non-crystalline SnB (atomic ratio Sn:B = 92:8) / ML-r2SCAN (remark: a learned potential made the glass) / DC dielectric constant 25.2
Si14.7Al10Ti6.4B4.7O64.2 glass / ML-r2SCAN+rVV10 (remark: a learned potential made the glass) / energy of formation -3.00 eV/atom
orthorhombic TiO2 [Pbca], niobium at the titanium position / ML-HSE06 (remark: further charges may be stable) / trap level Et − Ev (+/0) 3.71 eV
orthorhombic CsGdCdO3 [Cmcm], calculated at 300 K / ML-r2SCAN+rVV10 / lattice contribution to thermal conductivity in the isotopically pure limit 3.3 W/(m K)
largely disordered Al on a-ZrO2 / ML-r2SCAN (remark: a learned potential made the glass) / work of adhesion Wad for rigid separation 2.26 J m⁻²
orthorhombic Bi2S3 [Pnma], interstitial iron atom / an ML model of the study of a defect (r2SCAN+rVV10, against HSE06's band edges) (remark: further charges may be stable) / E_form (mid-gap Fermi level, growth conditions favoring the defect) 0.10 eV
cubic CoIr3Ga4 [Im-3m], neutral gallium monovacancy, Ga-rich / ML-r2SCAN / E_form 0.48 eV
In0.9375Al0.0625P/In0.625Ga0.375As heterojunction, pseudomorphic on In0.25Ga0.75As(001) / ML-HSE06 + spin-orbit coupling (remark: this method failed a lab check) / band offset CBM(second layer) − CBM(first layer) -0.44 eV
orthorhombic WAlO4 [Pmc2_1] / ML-r2SCAN+U+rVV10 (remark: without LO-TO splitting) / highest-frequency Γ mode without LO–TO splitting 918 cm-1
monoclinic Mg3O4F2 [C2/m] / ML-r2SCAN+U / hole effective mass mh* 4.2 m₀
cubic ZnF2 [Fm-3m], oxygen at the fluorine position / ML-HSE06 (remark: further charges may be stable) / trap level Et − Ev (0/−) 3.02 eV
monoclinic BaSr2PtO6 [P2_1/c] / ML-r2SCAN / modulus of rigidity (G) 33.2 GPa
Cs14Zn8Pt2Au11 [R3m] / ML-r2SCAN (remark: without LO-TO splitting) / highest-frequency Γ mode without LO–TO splitting 228 cm-1
Sm2ZnO4 [C2/m], (101) surface, from the bulk band edges / ML-HSE06 (remark: 4f levels left out) / valence band maximum below the vacuum level 6.33 eV
monoclinic Ti3Co2Mg(110) slab [C2/c] / ML-r2SCAN / electron work function 3.54 eV
triclinic AsLaSi2O8(001) slab [P-1] / ML-r2SCAN+rVV10 / valence band maximum below the vacuum level 7.66 eV
SrHfO3/PbHf0.5Sn0.5O3 heterojunction, pseudomorphic on La0.5Y0.5ScO3(001) / an ML model of a dielectric-dependent hybrid + spin-orbit coupling (remark: this method failed a lab check) / band offset CBM(second layer) − CBM(first layer) -2.01 eV
cubic Y3InO6 [Ia-3] / ML-r2SCAN0 (remark: without LO-TO splitting) / highest-frequency Γ mode without LO–TO splitting 602 cm-1
Cr3Si on a-HfSiO4, with 2 interfacial O atoms per nm² / ML-r2SCAN (remark: a learned potential made the glass) / work of adhesion Wad for rigid separation 1.43 J m⁻²
Cu3Au(111) contact to GaTe monolayer / ML-r2SCAN+rVV10 / work of adhesion W_adh for rigid separation 0.73 J m⁻²
orthorhombic Pd4SiP(210) slab [Pnma] / ML-RPBE / energy of nitrogen adsorption with the revised Perdew–Burke–Ernzerhof (RPBE) functional 0.74 eV
trigonal Ag3ZnAl6(01-11) slab [P-3m1] / ML-r2SCAN / electron work function 4.21 eV
AlAs/ZnS0.25Se0.4375Te0.3125 heterojunction, pseudomorphic on AlAs(001) / ML-HSE06 + spin-orbit coupling (remark: this method failed a lab check) / band offset VBM(first layer) − VBM(second layer) -0.02 eV
tetragonal In3GaAu4Se8 [P4bm] / ML-HSE06 / predicted band gap Eg 2.10 eV
Pb(111)/RuO2(101) interface / ML-r2SCAN+rVV10 (remark: this method failed a lab check) / interfacial work of separation 1.19 J m⁻²
orthorhombic Pt4SeO7 [Ibca] / ML-r2SCAN / predicted band gap Eg 0.08 eV
LaGeAsSe glass (atomic ratio La:Ge:As:Se = 20:15:17:48) / ML-r2SCAN+rVV10 (remark: a learned potential made the glass) / mass density 5.19 g cm⁻³
triclinic Mn2B4MoS2O16 [P-1] / ML-HSE06 / high-frequency dielectric constant ε∞ 3.02
tetragonal Ti11N13 [I4_1md] / ML-r2SCAN / modulus of rigidity (G) 180 GPa
amorphous SiO2/HfO2 with a mixed-oxide dipole layer (75% Dy, 25% Rb) / ML-r2SCAN (remark: a learned potential made the glass; this method failed a lab check; the HfO2 is largely crystalline) / ΔVt -0.798 V
P4/nmm HfSiS(001) on Fm-3m SrO(100) / ML-r2SCAN+rVV10 with HSE06 band edges (remark: this method failed a lab check) / ΦBn 3.93 eV
crystalline W3ZrC4 on amorphous HfO2 with 7 O/nm² between them / ML-r2SCAN (remark: a learned potential made the glass) / work of adhesion Wad for rigid separation 2.64 J m⁻²